Estimated by a model fitted to DFT

Formula	Functional	Remark	Work of separation [J/m^2]
Fe(100) (Im$\bar{3}$m)/Mo$_{2}$N(100) (I4$_{1}$/amd) junction	surrogate r²SCAN+rVV10	-	3.84
Cmcm Pd3S(111) on Cmmm BiTi8O7(010)	surrogate r²SCAN+rVV10	-	2.66
Pt$_{3}$Sn(111)–Nb$_{2}$O$_{5}$(110) interface	surrogate r²SCAN+rVV10	this method failed a lab check: a work of adhesion's change between two substrates	0.95
P-62m TaN(11-20) on Fd-3m YPt2(111)	surrogate r²SCAN+rVV10	-	2.87
Cu(100) (Fm$\bar{3}$m)/W$_{2}$B(001) (I4/mcm) junction	surrogate r²SCAN+rVV10	-	4.7
ZrO$_{2}$(111) (P2$_{1}$/c)/Cs$_{2}$PtC$_{2}$(10$\bar{1}$0) (P$\bar{3}$m1) junction	surrogate r²SCAN+rVV10	-	0.38
TaO$_{2}$(100) (P4$_{2}$/mnm)/Li$_{2}$O(111) (Fm$\bar{3}$m) junction	surrogate r²SCAN+rVV10	this method failed a lab check: work of separation	0.48
Pt$_{2}$Si(100) (I4/mmm)/Ge(110) (Fd$\bar{3}$m) junction	surrogate r²SCAN+rVV10	this method failed a lab check: work of separation	2.39